Rough figures, taken from calculations and perturbed at random.

Checked the approximate DFT-HSE06 metastable ε(1+/2+) − Ev for a V_P center in cubic InP (F-43m, no. 216) and got about 0.19 eV.
The short answer is that the approximate DFT-HSE06 pairing energy (positive = bound) for neutral pair from neutral constituents for the Hf_Al-Zr_Al complex in alpha-Al2O3 is 1.29 eV.
Within approximate DFT-HSE06, the Ec − ε(2+/3+) for the N_O-N_O complex in rutile GeO2 (P4_2/mnm, no. 136) comes to 2.69 eV.
As for Se on Si's site next to interstitial H in diamond cubic Si (Fd-3m), the pairing energy (positive = bound) for neutral pair from neutral constituents with approximate DFT-HSE06 comes out at about 1.89 eV.
